{"compound": "ReFePN", "space_group": "P2₁2₁2", "method": "ML-r²SCAN", "bulk elastic modulus [GPa]": 214}
{"compound": "NbTi₄S₈", "space_group": "R3̄m", "method": "ML-HSE", "estimated band gap [eV]": 0.00}
{"compound": "Mo(110)/PbO(001) (litharge structure) interface", "method": "ML-r2SCAN+rVV10", "remark": "this method failed a lab check", "ideal work of separation (W_sep) [J m-2]": 1.04}
{"compound": "Zr6SnBi2", "space_group": "P-62m", "system": "neutral Sn vacancy, Sn-rich", "method": "ML-r²SCAN", "energy of formation [eV]": 3.36}
{"compound": "CdSrFr₄Po₄", "space_group": "I222", "method": "ML-r²SCAN", "electronic part of the relative permittivity (ε_el)": 4.62}
{"compound": "P-31c Ti6O(10-11) on Pm-3m KMgF3(100)", "method": "ML-r2SCAN+rVV10", "remark": "this method failed a lab check", "separation work [J m-2]": 1.12}
{"compound": "junction between Cd₀.₅Mg₀.₅Se₀.₃₇₅Te₀.₆₂₅ and InGaSb (In fraction 0.5625) on Cd₀.₁₂₅Mg₀.₈₇₅S₀.₉₃₇₅Se₀.₀₆₂₅(001)", "method": "ML-HSE06+SOC", "remark": "this method failed a lab check", "valence band offset ΔE_v (positive if lower in In₀.₅₆₂₅Ga₀.₄₃₇₅Sb) [eV]": -1.40}
{"compound": "Sb₂OS₂", "space_group": "P1̄", "system": "C_S center", "method": "ML-r2SCAN+rVV10 with HSE06 band edges", "remark": "further charges may be stable", "acceptor level (0/-) above E_v [eV]": 0.85}
{"compound": "Mg₄Li₉Na₃Ba₄", "space_group": "P3̄m1", "system": "(0001)-oriented surface", "method": "ML-r²SCAN", "workfunction [eV]": 2.52}
{"compound": "junction between In₀.₁₂₅Al₀.₃₁₂₅Ga₀.₅₆₂₅As and SiGe (Ge fraction 0.84375) on In₀.₁₂₅Ga₀.₈₇₅As(110)", "method": "ML-HSE06+SOC", "remark": "this method failed a lab check", "valence band offset ΔE_v (positive if lower in Si₀.₁₅₆₂₅Ge₀.₈₄₃₇₅) [eV]": -0.70}
{"compound": "Au₃Hg₁₂Ni₂Zn₆Sr₃", "space_group": "P6̄", "method": "ML-r²SCAN", "estimated band gap [eV]": 0.00}
{"compound": "BiScLa₂Te₂", "space_group": "R3̄", "method": "ML-HSE", "estimated band gap [eV]": 0.00}